Machine-learning estimates, not calculations

wurtzite GaN (space group P63mc), interstitial beryllium complexed with an oxygen substitutional on nitrogen by ML-HSE06 (remark: shallow levels aren't counted) → charge-state transition level (+3/+1) referenced to the VBM 2.56 eV